BaIrZn2Sn (#123) by ML-r2SCAN, quasi-harmonic to first order → average linear CTE at 300 K (r2SCAN) 11 ×10⁻⁶ K⁻¹
amorphous SiO2/HfO2 stack with an oxide layer whose cations are 75% carbon and 25% niobium by ML-r2SCAN meta-GGA (remark: a learned potential made the glass; this method failed a lab check; the HfO2 is largely crystalline) → gate threshold voltage shift -0.43 V